tetragonal In4SnSb2Se (space group I-42m) by ML-r²SCAN+SOC → r²SCAN energy gap with spin-orbit interaction 0.00 eV